Machine-learning estimates, not calculations

{"formula": "3C-SiC", "sg": "F-43m", "case": "Be on Si's site next to interstitial K", "xc": "surrogate HSE06", "binding energy (positive if they attract) (Be_Si(-1) + K_i(+1) → Be_Si–K_i(0)) [eV]": 1.17}
{"formula": "ferroelectric orthorhombic hafnium dioxide", "case": "defect pair of lanthanum at the hafnium position and a potassium interstitial defect (La_Hf–K_i)", "xc": "surrogate HSE06", "binding energy (positive if they attract) (between neutral defects) [eV]": 5.37}
{"formula": "theta-Al2O3", "sg": "C2/m", "case": "Si on Al's site next to Si on Al's site", "xc": "ML-estimated HSE06", "binding energy (positive if they attract) (Si_Al(-1) + Si_Al(+1) → Si_Al–Si_Al(0)) [eV]": 0.94}
{"formula": "2H-tungsten(IV) selenide", "case": "defect pair of a vacant selenium site and a lithium interstitial defect (Va_Se–Li_i)", "xc": "ML-HSE06", "binding energy (positive if they attract) (Fermi level at the conduction band's bottom) [eV]": 0.91}
{"formula": "wurtzite aluminium nitride", "sg": "#186", "case": "defect pair of beryllium at the aluminum position and a nitrogen self-interstitial (Be_Al–N_i)", "xc": "ML-HSE06", "binding energy (positive if they attract) (between neutral defects) [eV]": 2.89}
{"formula": "HfZrO4", "sg": "Pc", "case": "Be on Zr's site next to interstitial Cu, an ordered alloy", "xc": "ML-predicted HSE06", "binding energy (positive if they attract) (Be_Zr(-2) + Cu_i(-1) → Be_Zr–Cu_i(-3)) [eV]": 0.63}
{"formula": "m-zirconium oxide", "case": "defect pair of aluminum at the zirconium position and a carbon interstitial defect (Al_Zr–C_i)", "xc": "estimated HSE06", "binding energy (positive if they attract) (Al_Zr(-1) + C_i(+2) → Al_Zr–C_i(+1)) [eV]": 2.12}
{"formula": "cubic boron nitride", "case": "defect pair of aluminum at the boron position and fluorine at the nitrogen position (Al_B–F_N)", "xc": "ML-HSE06", "binding energy (positive if they attract) (Al_B(0) + F_N(-2) → Al_B–F_N(-2)) [eV]": 1.93}
{"formula": "wurtzite gallium mononitride", "sg": "#186", "case": "defect pair of molybdenum at the gallium position and a fluorine interstitial defect (Mo_Ga–F_i)", "xc": "estimated HSE06", "binding energy (positive if they attract) (Mo_Ga(+3) + F_i(-1) → Mo_Ga–F_i(+2)) [eV]": 1.68}
{"formula": "rhombohedral lanthanum aluminum oxide", "sg": "#167", "case": "defect pair of tantalum at the aluminum position and yttrium at the lanthanum position (Ta_Al–Y_La)", "xc": "ML-estimated HSE06", "binding energy (positive if they attract) (Fermi level at the valence band's top) [eV]": 0.01}
{"formula": "beta-Ga2O3", "sg": "C2/m", "case": "Te on O's site next to interstitial Fe", "xc": "ML-HSE06", "binding energy (positive if they attract) (Te_O(0) + Fe_i(0) → Te_O–Fe_i(0)) [eV]": 0.23}
{"formula": "rutile tin(IV) oxide", "sg": "#136", "case": "defect pair of aluminum at the tin position and chlorine at the oxygen position (Al_Sn–Cl_O)", "xc": "ML-HSE06", "binding energy (positive if they attract) (between neutral defects) [eV]": 3.19}
{"formula": "C", "sg": "Fd-3m", "case": "interstitial H next to interstitial vanadium (V, which isn't a vacancy)", "xc": "ML-predicted HSE06", "binding energy (positive if they attract) (Fermi level at the valence band's top) [eV]": 0.06}
{"formula": "diamond cubic Si", "sg": "Fd-3m", "case": "Pd on Si's site next to interstitial vanadium (V, which isn't a vacancy)", "xc": "estimated HSE06", "binding energy (positive if they attract) (between neutral defects) [eV]": 1.6}
{"formula": "cubic gallium monoarsenide", "case": "defect pair of hafnium at the gallium position and tin at the gallium position (Hf_Ga–Sn_Ga)", "xc": "ML-predicted HSE06", "binding energy (positive if they attract) (Hf_Ga(+1) + Sn_Ga(+1) + 2 e⁻ → Hf_Ga–Sn_Ga(0)) [eV]": -0.26}
{"formula": "anatase (titanium(IV) oxide)", "case": "defect pair of beryllium at the titanium position and a vanadium interstitial defect", "xc": "ML-estimated HSE06", "binding energy (positive if they attract) (between neutral defects) [eV]": 5.51}
{"formula": "hexagonal lanthanum(III) oxide", "case": "defect pair of carbon at the lanthanum position and lutetium at the lanthanum position (C_La–Lu_La)", "xc": "ML-estimated HSE06", "binding energy (positive if they attract) (between neutral defects) [eV]": 0.36}
{"formula": "zinc-blende indium monophosphide", "case": "defect pair of selenium at the phosphorus position and a copper interstitial defect (Se_P–Cu_i)", "xc": "ML-HSE06", "binding energy (positive if they attract) (between neutral defects) [eV]": -0.37}
{"formula": "bixbyite In2O3", "sg": "Ia-3", "case": "Br on O's site next to interstitial Na", "xc": "ML-HSE06", "binding energy (positive if they attract) (between neutral defects) [eV]": -0.23}
{"formula": "α-quartz germanium oxide", "sg": "#152", "case": "defect pair of a germanium-on-oxygen antisite and scandium at the germanium position (Ge_O–Sc_Ge)", "xc": "ML-HSE06", "binding energy (positive if they attract) (Ge_O(-1) + Sc_Ge(-1) → Ge_O–Sc_Ge(-2)) [eV]": -0.42}
{"formula": "zinc-blende SiGe", "sg": "F-43m", "case": "Ga on Si's site next to S on Ge's site, an ordered alloy", "xc": "ML-predicted HSE06", "binding energy (positive if they attract) (Fermi level at the valence band's top) [eV]": 1.19}
{"formula": "diamond-cubic germanium", "sg": "#227", "case": "defect pair of an antimony substitutional and a nitrogen interstitial defect (Sb_Ge–N_i)", "xc": "surrogate HSE06", "binding energy (positive if they attract) (between neutral defects) [eV]": 0.77}
{"formula": "zinc-blende cadmium(II) telluride", "case": "defect pair of silver at the cadmium position and an oxygen interstitial defect (Ag_Cd–O_i)", "xc": "ML-HSE06", "binding energy (positive if they attract) (between neutral defects) [eV]": 0.27}
{"formula": "sphalerite zinc monoselenide", "case": "defect pair of aluminum at the zinc position and hafnium at the zinc position (Al_Zn–Hf_Zn)", "xc": "surrogate HSE06", "binding energy (positive if they attract) (between neutral defects) [eV]": 0.14}
{"formula": "alpha-tin(II) oxide", "case": "defect pair of hafnium at the tin position and indium at the tin position (Hf_Sn–In_Sn)", "xc": "ML-estimated HSE06", "binding energy (positive if they attract) (Hf_Sn(0) + In_Sn(-1) → Hf_Sn–In_Sn(-1)) [eV]": 0.04}
{"formula": "alpha-quartz silicon(IV) oxide", "case": "defect pair of carbon at the silicon position and lithium at the silicon position (C_Si–Li_Si)", "xc": "estimated HSE06", "binding energy (positive if they attract) (C_Si(+1) + Li_Si(+1) → C_Si–Li_Si(+2)) [eV]": 1.22}
{"formula": "indium gallium zinc oxide (InGaZnO4)", "sg": "#10", "case": "defect pair of lanthanum at the zinc position and tungsten at the gallium position (La_Zn–W_Ga), compositionally ordered alloy", "xc": "ML-HSE06", "binding energy (positive if they attract) (between neutral defects) [eV]": -0.2}
{"formula": "B1 magnesium monoxide", "case": "defect pair of yttrium at the magnesium position and an oxygen self-interstitial (Y_Mg–O_i)", "xc": "ML-predicted HSE06", "binding energy (positive if they attract) (between neutral defects) [eV]": 2.44}